Formula; Space group; Method; V/N [Å³/atom]
Sr3Sn2As4; P21/c; ML-r²SCAN+rVV10; 29.1
Ru6Ir2Co3HoLa9; P4/mmm; ML-DFT-r2SCAN; 22.4
Eu3Hg10In; Immm; ML-DFT-r2SCAN; 26.2
Ag14Mn2Se9; P-1; ML-r²SCAN+rVV10; 21.0
wurtz-stannite MgCu2SiS4; -; ML-r²SCANh; 18.7
Cu3Te4; Fd-3m; ML-r²SCAN+rVV10; 23.8
barium hexafluorosilicate (BaSiF6); R-3m; ML-r²SCAN+rVV10; 12.8
MoCaF5; C2/c; ML-r²SCAN+U; 16.2
Al4SnPtSr2; Amm2; ML-DFT-r2SCAN; 24.2
La5V4Fe3Co4; P42/mmc; ML-DFT-r2SCAN; 19.2
CdI; P63/mmc; ML-HSE06+D3; 35.1
In3Fe2ZnO11; I212121; ML-r²SCAN+U; 11.3
B2Fe3O6; P-1; ML-r²SCAN+U+rVV10; 9.92
RuFeLaBaO6; P21; ML-DFT-r2SCAN; 12.7
Co6Sn2HgMoO14; P21/m; ML-DFT-HSE06; 12.2
TiCo2Na3Se6; C2/m; ML-DFT-r2SCAN; 20.0